* ZnSrO$_{2}$ (space group P3$_{1}$21): ML-HSEsol low-frequency dielectric constant 12.8